Estimates for ideal, clean interfaces

Compound & Functional & Remark & Work of separation [J/m²] \\
\hline
Fd-3m LaRh2(110) on F-43m YNiSb(110) & estimated r²SCAN+rVV10 & this method failed a lab check: work of separation & 2.52 \\